A machine-learned model estimated all of the following values to approximate the stated functional; they are not calculations or measurements. Some random noise has been added.

In the estimated HSE06 description of the 1NN complex of an interstitial B atom with the Ni_Ge substitutional defect in Ge, the defect binding energy (pair and separate parts all uncharged, positive means bound) is about 2.9 eV.
This section concerns one Zn atom in place of a host Ti atom directly beside substitutional Ag on the Sr site in tetragonal SrTiO3, whose pair binding energy (energy of the isolated neutral defects minus that of the neutral pair) in estimated HSE06 is about -0.34 eV.
According to estimated HSE06, the association energy (energy released on pairing, with all species neutral) for substitutional Zr on the Ga site and the Li_Ga substitutional defect on neighbouring sites in InGaAs2 (P-4m2) equals about 1.76 eV.
[estimated HSE06] The interstitial binding energy (relative to the existing neutral cluster and a distant neutral interstitial, positive if bound) for the complex formed when an extra Au atom between lattice sites joins the vacancy-centred Be3V cluster in silicon is about 4.81 eV.
In the estimated r2SCAN description of the Co(0001)/spinel-type MgGa2O4(001) boundary decorated with H at 1/2 monolayer coverage (remark: not checked against measurements), the work of separation (relaxed separated slabs minus the joined interface, per unit area, with the impurity on its preferred side) is 0.3 J/m2.
As for S at an interstitial site at the interface that Ge(001) forms with amorphous AlLaO3 (remark: an idealized interface; a learned potential made the glass), the interface segregation energy (lowest-energy interface site minus semiconductor bulk site) with estimated r2SCAN comes out at about -0.7 eV.
Going by estimated HSE06, the pair binding energy (neutral charge states, negative if unbound) for a complex of the Zn adatom and the Mo adatom at nearest-neighbour separation in monolayer MoTe2 should be 1.30 eV.
Modelling Mo(110)/NbC(001) (rock salt structure) with 2.0e14 atoms/cm² of F between film and substrate (remark: not checked against measurements) with estimated r2SCAN, one finds that the relaxed separation work is about 1.9 J/m2.
